Estimated by a model fitted to DFT

ML-estimated HSE06 run on wurtzite GaN, yttrium atom occupying a gallium site paired with a hydrogen interstitial finished: binding energy (positive if they attract) (Y_Ga(0) + H_i(+1) → Y_Ga–H_i(+1)) = 0.54 eV
estimated HSE06 run on low quartz (SiO2), zinc replacing a silicon atom beside sulfur in place of one oxygen atom finished: binding energy (positive if they attract) (between neutral defects) = 4.07 eV
surrogate HSE06 run on monoclinic HfO2, C_O-Na_i complex finished: binding energy (positive if they attract) (Fermi level at the host's own trapped hole's level) = -1 eV
surrogate HSE06 run on zinc-blende SiGe [F-43m], B atom occupying a Si site paired with substitutional P on the Ge sublattice, an ordered alloy finished: energy released by the reaction B_Si(-1) + P_Ge(+1) → B_Si–P_Ge(0) = 0.3 eV
ML-predicted HSE06 run on HfZrO4 [Pc], nearest-neighbor pair of an extra, interstitial hafnium atom and nitrogen on the oxygen site, an ordered alloy finished: binding energy (positive if they attract) (between neutral defects) = 3.39 eV
ML-predicted HSE06 run on bixbyite In2O3 [Ia-3], complex of a Mo atom occupying an In site and S on the O site finished: fixed-charge binding energy for Mo_In(+3) + S_O(0) → Mo_In–S_O(+3) = 0.06 eV
ML-predicted HSE06 run on hafnon, HfSiO4, complex of Sn on the Si sublattice and P on the Hf sublattice at nearest-neighbour separation finished: binding energy (attraction positive) for P_Hf(-1) + Sn_Si(0) → P_Hf–Sn_Si(-1) = 0.96 eV
surrogate HSE06 run on bixbyite Sc2O3, extra, interstitial C atom beside a F_O substitution finished: energy lowering upon pairing, F_O(+1) + C_i(+2) → F_O–C_i(+3) = -0.24 eV
ML-HSE06 run on rock-salt MgO, Ge_Mg-C_i pair finished: neutral-state association energy = 2.27 eV
ML-estimated HSE06 run on 4H-SiC, N_C-Sn_C pair finished: complex binding energy, N_C(+1) + Sn_C(+1) → N_C–Sn_C(+2) = -0.11 eV
ML-estimated HSE06 run on zinc-blende GaAs, first-neighbour pair formed by S at a site normally held by As and the Na interstitial finished: binding energy of the pair in charge state +2 = -0.42 eV
ML-HSE06 run on rutile TiO2 [P42/mnm], extra Fe atom between lattice sites and substitutional N on the O site on neighbouring sites finished: binding energy with pair and constituents neutral = 2.18 eV